These calculated values have been blurred a little, so none is exact.

According to approximate HSE06 hybrid DFT, the maximum saddle-point energy of jumps in which the solute moves for migration of the Ga_In–V_In pair in zinc-blende InP (F-43m, -3 charge state) equals 2.56 eV.
Turning to Be migration by the vacancy mechanism in In2O3 (Ia-3, bixbyite, on In's site, paired with a vacancy of In, charge -4) (remark: The guest and the vacancy have formal charges of one sign, so they may repel, and be kept together only by the definition), the approximate r2SCAN meta-GGA maximum saddle-point energy of jumps in which the solute moves amounts to 1.1 eV.
In approximate HSE06 hybrid DFT, the ΔE_m ([0 0 1] direction) associated with In_i diffusion in zircon-type ZrSiO4 (I41/amd, +3 charge state) is 0.59 eV.
With the approximate r2SCAN with HSE06 band edges functional, the φ_Bp for a Ni3Si contact on diamond (111) (remark: this method failed its lab check) works out to 0.44 eV.
Approximate r2SCAN+rVV10 with HSE06 band edges | GeBi2Te4 on BiTeCl (remark: unreliable, as it has next to no gap) | ΔE_c (GeBi2Te4 relative to BiTeCl) | 0.34 eV
For the ΔE_m ([0 0 1] direction) of Cr_i diffusion in β-Ga2O3 (C2/m, +3 charge state, unpaired electrons: 3) (remark: In r2SCAN a form with the displaced host atom further from the guest, or the host further rearranged, lies up to 0.3 eV below the lowest compact form; By the program's test, r2SCAN's top is a crossing of two electronic states, and not a smooth saddle), approximate r2SCAN meta-GGA yields 1.6 eV.
The approximate HSE06 + spin-orbit coupling change in electron barrier height (ΔΦ_B,n) for silicon contacted by amorphous Pt0.50Si0.50 (sample 2) with P in place of Si at site 1 of plane 3 (4 neighboring Si atoms) is -0.55 eV.
In the case of the tetragonal YSi2 (001)/zinc-blende AlSb (100) interface (remark: this method failed a lab check: a barrier's change between two metals on one substrate), the φ_Bn from approximate r2SCAN+rVV10 with HSE06 band edges is about 1.35 eV.
For reference, the approximate r2SCAN meta-GGA mean segregation energy ΔE_seg per point defect for a Σ3(112) grain boundary in Cu with C in hole 1 is about -0.56 eV.
